* YB3O6 (Pca21), (010) surface: ML-r2SCAN meta-GGA ionization potential (IP) 7.2 eV
* AlScO3 (#167), (10-14) face: ML-r2SCAN meta-GGA ionization potential (IP) 7.0 eV
* GaInAs2 (#33), (120) face: ML-r2SCAN+rVV10 ionization potential (IP) 5.1 eV
* Mg2OS (#59), (001) face: ML-r2SCAN meta-GGA ionization potential (IP) 5.6 eV
* Ga3BiS6 (#11), (100) face: ML-r2SCAN+rVV10 ionization potential (IP) 6.2 eV
* Y2ZnGeO6 (I-42m), (111) surface: ML-r2SCAN meta-GGA ionization potential (IP) 6.3 eV
* CaTiO3 (Pm-3m), (110) surface: ML-r2SCAN meta-GGA ionization potential (IP) 6.6 eV
* Cu2MgO4 (#88), (001) face: ML-r2SCAN meta-GGA ionization potential (IP) 6.5 eV